formula	symmetry	system	functional	formation energy [eV]
Ba2ZnO3	C2/c	V_Ba^×, Ba-rich	ML-r²SCAN	7.26
TaRh3	Pm-3m	V_Rh^×, Rh-rich	ML-r²SCAN	2.99
Ca3Fe2Bi7	R-3m	V_Fe^×, Fe-rich	ML-r²SCAN	-0.34
RuFeNi4Rh2	I4/mmm	V_Ni^×, Ni-rich	ML-r²SCAN	1.75